## BaSc(O2)2 (space group C2/m, No. 12), (100) face, from the bulk band edges
ML-r2SCAN results
ionisation energy: 4.92 eV

## MgScF5 (space group P2_1/c, No. 14), at 300 K
ML-r²SCAN+U results
isotopically pure lattice thermal conductivity: 3.8 W/(m K)

## Ca2IrAl3 (space group P6_3/mmc, No. 194)
ML-r2SCAN results
bulk resistivity at room temperature: 34.4 μΩ·cm

## Be3Hf on a-HfSiO4
ML-r2SCAN results
remark: a learned potential made the glass; this method failed a lab check
EWF: 3.93 eV